Rough figures, taken from calculations and perturbed at random

compound, space group, case, functional, remark, result
Y2O3, Ia-3, "Sb atom at an interstitial site [+5], bixbyite", approximate r2SCAN, "r2SCAN's barrier changed by -0.42 eV from the smaller supercell to the larger, so it may not be converged in the cell's size; In r2SCAN a form with the displaced host atom further from the guest, or the host further rearranged, lies up to 0.3 eV below the lowest compact form", energy barrier for diffusion (excluding formation) (in all three dimensions) 1.69 eV
β-Ga2O3, C2/m, N occupying one O site adjacent to Fe at a site normally held by Ga, approximate HSE06, the host may rearrange around Fe_Ga–N_O(+5); Fe_Ga–N_O(+5) may not be converged; the host may rearrange around Fe_Ga–N_O(+4); Fe_Ga–N_O(+4) may not be converged, transition level for +5/+4 relative to the VBM 0.64 eV
monoclinic HfO2, -, nearest-neighbour pair of one N atom in an interstitial position and a single S atom replacing O, approximate HSE06, S_O–N_i(+5) can rearrange into a lower defect; S_O–N_i(+5) may not be converged; S_O–N_i(+3) can rearrange into a lower defect; S_O–N_i can rearrange into a lower defect; a level of S_O–N_i may be missing, +5/+3 transition level relative to the CBM (downward) 4.2 eV
wurtzite AlN, -, first-neighbour pair formed by the N_i defect and substitutional B on the Al site, approximate HSE06, -, binding energy (positive if they attract) (B_Al(+1) + N_i(+1) → B_Al–N_i(+2)) 1.54 eV